Machine-learning estimates (not simulated directly)

Ac1 Cd2 Ga2 (No. 139) / ML-DFT-r2SCAN / longitudinal sound speed 3.81 km/s
Ga1 Li1 O4 Te1 (No. 166) / ML-r2SCAN+U / longitudinal sound speed 5.02 km/s